Machine-learning estimates, not calculations

compound	theory	remark	interfacial work of separation [J/m²]
Pnma GeSe(100) on R-3m RbYS2(10-14)	ML-predicted r2SCAN+rVV10	-	0.36
AlGaN$_{2}$(010) [Pmc2$_{1}$] [wurtzite (10-10)]/CaSb$_{2}$O$_{6}$(11-20) [P-31m]	ML-predicted r2SCAN+rVV10	-	2.58
Ac(111) [Fm-3m]/Mo$_{3}$Si(111) [Pm-3n]	ML-predicted r2SCAN+rVV10	-	3.08
Ti$_{2}$InN(0001) [P6$_{3}$/mmc]/CaHI(001) [P4/nmm]	ML-predicted r2SCAN+rVV10	this method failed a lab check: work of separation	0.45
ZrAl$_{3}$(001) [I4/mmm]/LiCl(100) [Fm-3m]	ML-predicted r2SCAN+rVV10	this method failed a lab check: work of separation	0.31
R-3m RbNdO2(0001) on P-6m2 GaSe(0001)	ML-predicted r2SCAN+rVV10	-	0.28
InBi(001) [P4/nmm]/Bi$_{2}$SiO$_{5}$(100) [Cmc2$_{1}$]	ML-predicted r2SCAN+rVV10	this method failed a lab check: work of separation	0.31
TmMg(100) [Pm-3m]/Y$_{2}$BiO$_{2}$(101) [I4/mmm]	ML-predicted r2SCAN+rVV10	-	2.29
Os(10-11) [P6$_{3}$/mmc]/Tb(0001) [P6$_{3}$/mmc]	ML-predicted r2SCAN+rVV10	-	4.43
Rh(111) [Fm-3m]/Ti$_{2}$O(01-11) [P-3m1]	ML-predicted r2SCAN+rVV10	-	5.12
Fe$_{4}$N(110) [Pm-3m]/MgSe$_{2}$(110) [Pa-3]	ML-predicted r2SCAN+rVV10	this method failed a lab check: work of separation	2.79
BaBiO$_{3}$(111) [C2/m]/CsH(110) [Fm-3m]	ML-predicted r2SCAN+rVV10	-	0.87
WC(11-20) [P-6m2]/ScSb(100) [Fm-3m]	ML-predicted r2SCAN+rVV10	-	2.25
MgAu(110) [Pm-3m]/GaSb(110) [F-43m]	ML-predicted r2SCAN+rVV10	this method failed a lab check: work of separation	0.98
PdHg(101) [P4/mmm]/NiSi(001) [Pnma]	ML-predicted r2SCAN+rVV10	-	2.47
P-31c Ti3O(10-10) on Fm-3m Ni(100)	ML-predicted r2SCAN+rVV10	-	4.77